Surrogate-model predictions

Formula  Symmetry  Case  Method  Result
beta-silicon nitride  -  P at the N position complexed with Br at the N position  estimated HSE06  binding energy (positive if they attract) (Fermi level at mid-gap) 0.19 eV
alpha-Al2O3  R-3c  Hf on Al's site next to Re on Al's site  estimated HSE06  binding energy (positive if they attract) (Hf_Al(0) + Re_Al(-1) → Hf_Al–Re_Al(-1)) 1.82 eV
silicon  -  Ni at an interstitial site complexed with Ni at an interstitial site  surrogate HSE06  binding energy (positive if they attract) (Fermi level at mid-gap) 0.12 eV
α-quartz silica  P3221  N at an interstitial site complexed with Hf at the Si position  ML-estimated HSE06  binding energy (positive if they attract) (Hf_Si(0) + N_i(-1) → Hf_Si–N_i(-1)) 0.61 eV
gallium nitride  -  H at an interstitial site complexed with Cl at an interstitial site  ML-estimated HSE06  binding energy (positive if they attract) (Cl_i(0) + H_i(+1) → Cl_i–H_i(+1)) 0.71 eV
zinc-blende GaAs  F-43m  Br on As's site next to Ga on As's site  ML-HSE06  binding energy (positive if they attract) (Br_As(+2) + Ga_As(-1) → Br_As–Ga_As(+1)) 0.68 eV
tetragonal strontium titanate  -  Cu at an interstitial site complexed with P at the Ti position  ML-predicted HSE06  binding energy (positive if they attract) (P_Ti(-1) + Cu_i(+1) → P_Ti–Cu_i(0)) 0.46 eV
hexagonal lanthanum oxide  P-3m1  N at an interstitial site complexed with Ti at the La position  estimated HSE06  binding energy (positive if they attract) (Ti_La(+1) + N_i(-1) → Ti_La–N_i(0)) 0.86 eV
3C-silicon carbide  -  Hf at the C position complexed with As at the Si position  ML-predicted HSE06  binding energy (positive if they attract) (Fermi level at mid-gap) 0.45 eV
wurtzite AlN  P63mc  Ge on Al's site next to P on Al's site  surrogate HSE06  binding energy (positive if they attract) (Ge_Al(+1) + P_Al(0) → Ge_Al–P_Al(+1)) 0.38 eV
gallium phosphide  -  Ga vacancy defect complexed with Sb at the Ga position  estimated HSE06  binding energy (positive if they attract) (Sb_Ga(+2) + v_Ga(-1) → Sb_Ga–v_Ga(+1)) 1.11 eV
monoclinic hafnium oxide  -  K at an interstitial site complexed with Y at the Hf position  ML-predicted HSE06  binding energy (positive if they attract) (between neutral defects) 5.44 eV
zinc oxide  -  Cl at an interstitial site complexed with La at the Zn position  ML-predicted HSE06  binding energy (positive if they attract) (La_Zn(+1) + Cl_i(+1) → La_Zn–Cl_i(+2)) -0.37 eV
molybdenite (molybdenum disulfide)  P63/mmc  Sc at the Mo position complexed with Cl at the S position  surrogate HSE06  binding energy (positive if they attract) (between neutral defects) 1.91 eV
germanium  -  F at an interstitial site complexed with a substitutional N atom  surrogate HSE06  binding energy (positive if they attract) (between neutral defects) 1.43 eV
magnesium oxide  -  F at the O position complexed with C at the Mg position  ML-estimated HSE06  binding energy (positive if they attract) (C_Mg(-3) + F_O(+1) + e⁻ → C_Mg–F_O(-3)) 2.44 eV